Estimates, from a fitted model

ML-estimated elastic constant C44 [GPa]:
MgTi4MnCoPdO12 | 71
Cs2AgSbI3Cl15 | 5.8
KBaH3 | 12
Cd2Ge | 26
Zn(BrO3)2 | 14
Be0.8Al0.2 (P6_3/mmc) | 110
Mo3Sb2.5Te4.5 | 39
Ta0.9W0.1 | 80
Cr0.9Fe0.1 | 100
Mo3Sb4.55Te2.45 | 72
Zn0.8Bi0.2 | 19
Mo0.25As0.75 (Im-3m) | 80
zinc indate | 65
HfC0.8036S0.0164 | 140
BaKF3 | 15
Zn0.96Fe2.04O4 | 80
Cs2WCl8 | 5.6
KCl0.98Br0.02 | 6.2
SnC | 110
bismuth phosphide | 24
CeIrNi | 52
La1.7Sr0.3CuO4 (I4/mmm) | 71
Sr3NiH3F5 | 31
Sr0.9Mn0.1TiO3 | 110